Task: estimate the ML-HSE06+SOC result for the interface of SiSn (12.5% Sn) with Si$_{0.28125}$Ge$_{0.625}$Sn$_{0.09375}$ on a (110) Si substrate (remark: this method failed a lab check).
Answer: valence band offset E$_{v}$(Si$_{0.875}$Sn$_{0.125}$) − E$_{v}$(Si$_{0.28125}$Ge$_{0.625}$Sn$_{0.09375}$) -0.49 eV

Q: What does ML-r2SCAN give for the Ga–Sn antisite pair in cubic SnGa$_{12}$O$_{20}$ (No. 197) (charge: 0)?
A: The swap energy ΔE$_{swap}$ for two nearby atoms is 0.13 eV.

Task: estimate the ML-r2SCAN+rVV10 with HSE06 band edges result for P4/mmm FePt(100) on Cm ScAl3N4(010) [wurtzite (11-20)] (remark: this method failed a lab check).
Answer: barrier height Φ$_{Bn}$ 2.51 eV

Q: What does ML-RPBE give for the (211) surface of Cu2MnSi (Fm-3m)?
A: The RPBE ΔE$_{ads}$(*H) is -0.22 eV.